## BNbO4 (space group P2/c, monoclinic)
ML-r²SCAN results
66 component of the elastic stiffness tensor in Voigt notation: 76.7 GPa

## La2MgRh4Al3 (space group P-4m2)
ML-r²SCAN results
66 component of the elastic stiffness tensor in Voigt notation: 37.2 GPa

## Mg2InCrN4 (space group Pmn2_1, orthorhombic)
ML-r²SCAN results
66 component of the elastic stiffness tensor in Voigt notation: 56.8 GPa

## RbFe3SnI3Cl8 (space group P1, triclinic)
ML-r2SCAN+U results
66 component of the elastic stiffness tensor in Voigt notation: 4.3 GPa

## ZrVAl (space group Imma, orthorhombic)
ML-r²SCAN results
66 component of the elastic stiffness tensor in Voigt notation: 66.5 GPa

## Y6Si2TeO3 (space group C2/m)
ML-r²SCAN results
66 component of the elastic stiffness tensor in Voigt notation: 48.6 GPa

## HfMn3Sb2 (space group I4mm)
ML-r²SCAN results
66 component of the elastic stiffness tensor in Voigt notation: 41.7 GPa

## YPtGa6 (space group P4/mmm, tetragonal)
ML-r²SCAN results
66 component of the elastic stiffness tensor in Voigt notation: 22.4 GPa